Estimates, from a fitted model

Columns: ML-estimated a-axis length [nm]; ML-estimated atomic volume [Å³]; ML-estimated Young's modulus E [GPa]
intermetallic Sr2Mg3Pb (P63/mmc): 0.66 30.7 48.6
intermetallic Bi4Rh (R-3m): 0.73 28.4 41.4
Ge3Pt2 (P63/mmc): 0.406 17.18 115
cerium indium nickel germanide Ce7In6Ni5.64Ge2.36 (P6/m): 0.91 21.9 91
intermetallic Ir0.85Ru0.15 (Fm-3m): 0.391 14.05 522
barium manganese iridium oxide Ba3MnIr2O9 (P63/mmc): 0.572 13.61 118
Rb3BiSe3 (P213): 1.06 37.2 19.9
intermetallic SrCuSn (P-62m): 0.558 25.7 71
intermetallic TmLi2 (P-3m1): 0.522 24.6 21.7
magnesium cadmium oxide Mg0.96Cd0.04O (Fm-3m): 0.412 9.48 285
strontium lutetium cobalt oxide Sr2LuCo3O6 (P4/mmm): 0.398 13.14 142
gallium phosphide GaP2 (I4/mmm): 0.508 18.61 125
Sb2Te2.9Se0.1 (R-3m): 0.424 31.8 46.8
InBAs2 (F-43m): 0.571 19.60 114
praseodymium ytterbium arsenide Pr3YbAs5 (P63/mcm): 0.99 24.3 104
YSiPt3 (P4mm): 0.480 17.06 184
CaGe2Rh2 (I4/mmm): 0.417 17.76 151
CaRh0.5Si3Pt0.5 (I4mm): 0.425 17.36 120
copper zinc chromium selenide Cu0.34Zn0.66Cr2Se4 (Fd-3m): 1.10 20.5 79
potassium gallium telluride KGaTe2 (I4/mcm): 0.86 32.1 30.0
Rb2PdO2F2 (I4/mmm): 0.486 18.41 46.7
CeCo4O (P6/mmm): 0.516 13.00 155
YPd0.5Sb3.5Si (P6/mmm): 0.79 25.2 78
Sn2Si3S2 (R-3m): 0.463 22.1 67
TiRb2Br6O18 (R-3): 0.96 15.94 36.0
VNa2I2O8 (P4bm): 0.88 14.86 46.1
AgEu3GeSe7 (P63): 1.04 25.0 60
Tl9BiS6 (I4/m): 0.97 27.6 27.9
Zn3Al2O12H12 (Ia-3d): 1.05 8.75 70
BaMgAs2O8 (R-3): 0.629 13.65 95
Lu2CdTe4 (Fd-3m): 1.20 33.0 44.3
calcium magnesium sulfide Ca0.21Mg0.79S (Fm-3m): 0.561 19.02 115